| Formula | Functional | Remark | Energy per unit area required to separate the layers [J/m^2] |
|---|---|---|---|
| SnTe$_2$ homobilayer | ML-r2SCAN+rVV10 | this method failed a lab check | 0.32 |
| Nb$_2$PdTe$_6$ homobilayer | ML-r2SCAN+rVV10 | this method failed a lab check | 0.36 |
| PdFeI$_4$O$_{12}$ homobilayer | ML-r2SCAN+rVV10 | this method failed a lab check | 0.70 |
| CrFeSe$_5$ homobilayer | ML-r2SCAN+rVV10 | this method failed a lab check | 0.41 |
| bilayer InNbTe3 | ML-r2SCAN+rVV10 | this method failed a lab check | 0.32 |
| Nb$_3$TeCl$_7$ homobilayer | ML-r2SCAN+rVV10 | this method failed a lab check | 0.24 |
| AlS homobilayer | ML-r2SCAN+rVV10 | this method failed a lab check | 0.23 |
| Zr$_2$Te$_3$ homobilayer | ML-r2SCAN+rVV10 | this method failed a lab check | 0.36 |
| GeSbSe homobilayer | ML-r2SCAN+rVV10 | this method failed a lab check | 0.29 |
| ThTe$_2$I$_2$ homobilayer | ML-r2SCAN+rVV10 | this method failed a lab check | 0.21 |
| HfTe$_2$ homobilayer | ML-r2SCAN+rVV10 | this method failed a lab check | 0.31 |
| Nb$_3$IrS$_8$ homobilayer | ML-r2SCAN+rVV10 | this method failed a lab check | 0.35 |